Approximate values: calculated results with some random noise added.

The approximate DFT (r2SCAN) result for the segregation energy relative to bulk silicon of In incorporated on Ge or Si sites at the boundary between the Si₀.₅Ge₀.₅ layer and the underlying Si(110) (1.19×10¹⁴ per cm²) (remark: the alloy is an ordered stand-in) is about -0.2 eV.
In the case of magnesium substituted for aluminum or indium at the interface between In₀.₅Al₀.₅As and the InP(001) substrate (1.43×10¹⁴ per cm²), the energy to transfer the dopant from the In₀.₅Al₀.₅As interior to the interface from approximate hybrid DFT (HSE06) is 0.02 eV.
We consider an interstitial sodium impurity at the film-substrate interface of Si₀.₅Ge₀.₅ on Ge(001) (0.78×10¹⁴ per cm²) (remark: the alloy is an ordered stand-in), for which the approximate DFT (r2SCAN) energy to transfer the dopant from the Si₀.₅Ge₀.₅ interior to the interface is about 0.0 eV.
The approximate hybrid DFT (HSE06) prediction for the energy to transfer the dopant from the GaAs interior to the interface of zinc substituted for gallium or indium at the interface between In₀.₂₅Ga₀.₇₅As and the GaAs(001) substrate (1.56×10¹⁴ per cm²) is about -0.14 eV.
Q: What is the approximate DFT (r2SCAN) energy to transfer the dopant from the GaAs interior to the interface for Te in place of As or P at the interface of In0.5Ga0.5P on GaAs(001) (1.56×10¹⁴ per cm²)? A: -0.05 eV.
The approximate DFT (r2SCAN) value of the energy to transfer the dopant from the In₀.₅Al₀.₅As interior to the interface for the copper interstitial at the interface between In₀.₅Al₀.₅As and the In₀.₅Ga₀.₅As(001) substrate (0.72×10¹⁴ per cm²) is about -0.04 eV.
If approximate DFT (r2SCAN) is used for C in place of Ge or Si at the interface of Ge on Si(110) (1.59×10¹⁴ per cm²), the resulting segregation energy relative to bulk silicon is -0.09 eV.
In the approximate hybrid DFT (HSE06) description of Se in place of Ge or Si at the interface of Si0.5Ge0.5 on Si(001) (1.69×10¹⁴ per cm²) (remark: the alloy is an ordered stand-in), the segregation energy relative to bulk silicon is about -0.1 eV.
Question: For bismuth occupying the arsenic site at the boundary between the In₀.₅Al₀.₅As layer and the underlying In₀.₅Ga₀.₅As(001) (1.44×10¹⁴ per cm²), what is the energy to transfer the dopant from the In₀.₅Ga₀.₅As interior to the interface in approximate hybrid DFT (HSE06)? Answer: -0.05 eV.
The approximate hybrid DFT (HSE06) value of the energy to transfer the dopant from the Si₀.₇₅Ge₀.₂₅ interior to the interface for the Si/Si₀.₇₅Ge₀.₂₅(001) heterostructure with Ga replacing an interfacial Ge or Si atom (1.66×10¹⁴ per cm²) (remark: the alloy is an ordered stand-in) is about -0.03 eV.
System: tin substituted for aluminum or gallium at the interface between AlN and the GaN(0001) substrate (0.71×10¹⁴ per cm²); functional: approximate DFT (r2SCAN); energy to transfer the dopant from the AlN interior to the interface: about -0.1 eV.
The approximate DFT (r2SCAN) functional places the segregation energy relative to bulk silicon for the Si/Si₀.₇₅Ge₀.₂₅(001) heterostructure with Pb replacing an interfacial Ge or Si atom (1.66×10¹⁴ per cm²) (remark: the alloy is an ordered stand-in) at about -0.05 eV.
If you need the segregation energy relative to bulk germanium for interstitial Cl at the Ge/Si(110) interface (0.8×10¹⁴ per cm²) (remark: another sort of site lies lower), approximate DFT (r2SCAN) gives about -0.04 eV.
The predicted energy to transfer the dopant from the Si₀.₅Ge₀.₅ interior to the interface for Si₀.₅Ge₀.₅ on Ge(001) with a substitutional Be impurity (Ge or Si site) at the interface (0.78×10¹⁴ per cm²) (remark: the alloy is an ordered stand-in), using approximate DFT (r2SCAN), is about -0.5 eV.
If you need the segregation energy relative to bulk silicon for Bi incorporated on Ge or Si sites at the boundary between the Si₀.₅Ge₀.₅ layer and the underlying Si(110) (1.19×10¹⁴ per cm²) (remark: the alloy is an ordered stand-in), approximate hybrid DFT (HSE06) gives -0.04 eV.
System: oxygen occupying the nitrogen site at the boundary between the Al₀.₂₅Ga₀.₇₅N layer and the underlying GaN(0001) (2.85×10¹⁴ per cm²); functional: approximate DFT (r2SCAN); energy to transfer the dopant from the GaN interior to the interface: 0.04 eV.
For the copper interstitial at the interface between Al₀.₅Ga₀.₅As and the GaAs(001) substrate (1.56×10¹⁴ per cm²), approximate hybrid DFT (HSE06) gives the energy to transfer the dopant from the GaAs interior to the interface as about -0.1 eV.
